Surrogate-model predictions

Calculations on hexagonal Re(10-10) covered by orthorhombic Ta$_5$B$_6$(111) with ML-predicted r²SCAN+rVV10 yield a work of separation of 5 J/m2. Calculations on zircon-type TaBO$_4$(110) covered by hexagonal SrPd$_5$(10-10) with ML-predicted r²SCAN+rVV10 (remark: this method failed a lab check: work of separation) yield a work of separation of 1.5 J/m2. Calculations on P63/mmc Cd(10-11) on P6/mmm TaB2(0001) with ML-predicted r²SCAN+rVV10 yield a work of separation of 3 J/m2. Calculations on ZnO(11−20) covered by Al$_3$Sc(111) with ML-predicted r²SCAN+rVV10 (remark: this method failed a lab check: a work of adhesion's change between two substrates) yield a work of separation of 2 J/m2. Calculations on P63/mmc Ti2GaC(0001) on Pm-3m YbHg(110) with ML-predicted r²SCAN+rVV10 yield a work of separation of 2.8 J/m2. With ML-predicted r²SCAN+rVV10, we obtain for orthorhombic SrNbO$_3$(100) covered by rhombohedral Ni$_3$Se$_2$(01-12) a work of separation of 2 J/m2. Calculations on tetragonal Ni$_3$P(100) covered by TaN(11-20) (P-62m) with ML-predicted r²SCAN+rVV10 yield a work of separation of 2.3 J/m2. With ML-predicted r²SCAN+rVV10, we obtain for rhombohedral MgTiO$_3$(10-14) covered by cubic Nb$_3$Sn(110) (remark: this method failed a lab check: work of separation) a work of separation of 2.2 J/m2. With ML-predicted r²SCAN+rVV10, we obtain for ε-GaSe(0001) covered by hexagonal GaN(0001)A a work of separation of 0.5 J/m2. Calculations on P63/mmc Pt2B(0001) on Pm-3m TmTl(111) with ML-predicted r²SCAN+rVV10 yield a work of separation of 3.5 J/m2. Calculations on cubic Pd$_3$Sn(100) covered by hexagonal Zr(0001) with ML-predicted r²SCAN+rVV10 yield a work of separation of 4.8 J/m2. With ML-predicted r²SCAN+rVV10, we obtain for cubic TbHg(100) covered by hexagonal Tc(10-10) a work of separation of 3.6 J/m2.